Surrogate-model predictions

Formula & Functional & Remark & Work of separation [J m⁻²] \\
\hline
Au(001) on ScN(001) (rock salt structure) & estimated r2SCAN+rVV10 & this method failed its lab check & 1.39 \\
Pm-3m YMg(100) on P6/mmm YB2(10-11) & estimated r2SCAN+rVV10 & - & 2.23 \\
hexagonal CdS (11$\bar{2}$0) grown on tetragonal Sr$_4$As$_2$O (001) & estimated r2SCAN+rVV10 & - & 1.17 \\
cubic HoMg (100) grown on cubic Ir (111) & estimated r2SCAN+rVV10 & - & 4.36 \\